K5AuBr4 [C2/m] was studied in ML-r2SCAN + SOC, where its linear-in-k valence-band spin-splitting parameter equals 0.0000 eV Å.
Within ML-r²SCAN, La4Ag3Te2 [P-3m1] is found to have a ρλ along the worst axis of 52 ×10⁻¹⁶ Ω m².
Within ML-r²SCAN, MgScF₅ [C222₁] (evaluated at temperature T = 300 K) is found to have a volumetric heat capacity at constant volume of 2.82 MJ/(m³ K).
ordered Sr₀.₅Ca₀.₅Se [Cmcm] was studied in ML-r2SCAN+rVV10, where its gap to the next-higher conduction band equals 0.20 eV.